Surrogate-model predictions (not first-principles results).

At the ML-r2SCAN meta-GGA level, melt-quenched amorphous 79.3SiO2–12SrO–4.9Ta2O5–3.8Y2O3 (mol%) (remark: a learned potential made the glass) shows a predicted E_g (with band tails) of 4.21 eV.
At the ML-r2SCAN and r2SCAN+rVV10 level, Mg4Te3I2 (P-3m1) shows an electronic part of the relative permittivity (ε_el) of 5.81.
At the ML model of a dielectric-dependent hybrid + SOC level, a CaSnO3/SrTiO3 heterostructure on a (001) BiScO3 substrate (remark: this method failed a lab check) shows a barrier height for holes going from CaSnO3 to SrTiO3 of -1.08 eV.
At the ML-r2SCAN+rVV10 level, LaAsOS2 (P4/nmm) shows a predicted energy gap of 0.33 eV.
At the ML-r2SCAN+rVV10 level, amorphous Hf47Ti21Ca19Zr13 oxide (remark: a learned potential made the glass) shows a Young's modulus E of 124 GPa.
According to ML-r2SCAN meta-GGA, La2Ga2Ge (Cmcm) has a plasma frequency ω_p of 2.57 eV.
At the ML-r2SCAN with HSE06 band edges level, a substitutional Nb impurity at the Hf site in Hf3Cd4O10 (I4/mmm) (remark: further charges may be stable) shows a (0/-1) level relative to the valence band maximum of 3.39 eV.
At the ML-r2SCAN meta-GGA level, the (100) NbTiSi2P2 surface (P4mm) shows a work function φ of 4.56 eV.